Surrogate-model predictions

Within ML-estimated r2SCAN+rVV10, Fm-3m Ac(110) on Fd-3m ZnCr2O4(110) (remark: this method failed a lab check: work of separation) is found to have an interface separation energy of 3.22 J m-2.